{"formula": "orthorhombic nickel monosulfide(100) slab", "sg": "Cmcm, No. 63", "xc": "ML-RPBE", "RPBE adsorption energy of O [eV]": 1.8}
{"formula": "monoclinic Ru5Sb8(100) slab", "sg": "C2/m, No. 12", "xc": "ML-r²SCAN", "r²SCAN adsorption energy of S [eV]": -0.7}
{"formula": "trigonal Zr3Ta6S8(11-22) slab", "sg": "P-31m, No. 162", "xc": "ML-BEEF-vdW, on RPBE's structures", "E_ads(H) from BEEF-vdW [eV]": -0.7}
{"formula": "orthorhombic Nb3Pd7Se2(001) slab", "sg": "Immm, No. 71", "xc": "ML-RPBE", "RPBE adsorption energy of O [eV]": 1.9}
{"formula": "hexagonal MoGaAl4(11-22) slab", "sg": "P6322, No. 182", "xc": "ML-RPBE", "RPBE adsorption energy of O [eV]": -1.4}
{"formula": "tetragonal SrNi5Ge3Ir2(001) slab", "sg": "P4/nmm, No. 129", "xc": "ML-RPBE", "RPBE adsorption energy of H [eV]": -0.2}
{"formula": "rhombohedral Hg3Se4(0001) slab", "sg": "R-3m, No. 166", "xc": "ML-r²SCAN", "r2SCAN Ead(CO) [eV]": -0.1}
{"formula": "cubic AgTe2(100) slab", "sg": "Pa-3, No. 205", "xc": "an ML model of the study of adsorption in HSE06 (starting from r2SCAN's structures)", "HSE06 adsorption energy of F [eV]": 0.8}
{"formula": "triclinic Nb13S24(110) slab", "sg": "P-1, No. 2", "xc": "ML-r²SCAN", "r²SCAN adsorption energy of H [eV]": -0.4}
{"formula": "rhombohedral Hf3Al4C6(0001) slab", "sg": "R-3m, No. 166", "xc": "ML-r²SCAN", "r²SCAN adsorption energy of H [eV]": -0.5}
{"formula": "Sr3Ru2O9", "sg": "P-1", "case": "(010) surface", "xc": "ML-RPBE", "RPBE adsorption energy of H [eV]": -1.4}
{"formula": "FeYO3", "sg": "R-3", "case": "(0001) surface", "xc": "an ML model of the study of adsorption in HSE06+D4 (starting from r2SCAN's structures)", "E_ads of OH (HSE06+D4) [eV]": 1.0}
{"formula": "triclinic Fe13Pb2(01-1) slab", "sg": "P-1, No. 2", "xc": "ML-RPBE", "RPBE adsorption energy of N [eV]": -0.7}
{"formula": "tetragonal YNb4N4(310) slab", "sg": "I4/m, No. 87", "xc": "ML-r²SCAN", "r²SCAN adsorption energy of H [eV]": -0.7}
{"formula": "tetragonal YFeRhSi2(111) slab", "sg": "P4/nmm, No. 129", "xc": "an ML model of the study of adsorption in HSE06 (starting from r2SCAN's structures)", "HSE06 adsorption energy of Cl [eV]": -1.9}
{"formula": "orthorhombic La2MgIn3(101) slab", "sg": "Fmmm, No. 69", "xc": "ML-RPBE", "RPBE adsorption energy of H [eV]": -0.5}
{"formula": "hexagonal PuIr3Ag2(10-10) slab", "sg": "P6/mmm, No. 191", "xc": "ML-RPBE", "RPBE adsorption energy of H [eV]": -0.7}
{"formula": "orthorhombic HZO(010) slab", "sg": "Cmmm, No. 65", "xc": "an ML model of the study of adsorption in HSE06+D4 (starting from r2SCAN's structures)", "adsorption energy of oxygen from HSE06 with the D4 dispersion correction [eV]": 2.9}
{"formula": "monoclinic strontium pyrovanadate(11-1) slab", "sg": "C2/c, No. 15", "xc": "ML-RPBE", "RPBE adsorption energy of C [eV]": 4.6}
{"formula": "Zr2ZnAl", "sg": "I4/mmm", "case": "(001) surface", "xc": "an ML model of the study of adsorption in HSE06+D4 (starting from r2SCAN+rVV10's structures)", "adsorption energy of sulfur from HSE06 with the D4 dispersion correction [eV]": -3.6}
{"formula": "hexagonal Ni2SnTe2(10-11) slab", "sg": "P63/mmc, No. 194", "xc": "ML-RPBE", "RPBE adsorption energy of O [eV]": 1.4}
{"formula": "tetragonal Sr2Ge2Si(100) slab", "sg": "I4122, No. 98", "xc": "an ML model of the study of adsorption in HSE06+D4 (starting from r2SCAN's structures)", "adsorption energy of carbon from HSE06 with the D4 dispersion correction [eV]": 3.2}
{"formula": "hexagonal MoCuP2(20-21) slab", "sg": "P63/mmc, No. 194", "xc": "ML-RPBE", "RPBE adsorption energy of O [eV]": -0.3}
{"formula": "monoclinic FeCo4Pt4(120) slab", "sg": "Cm, No. 8", "xc": "ML-RPBE", "RPBE adsorption energy of C [eV]": 2.3}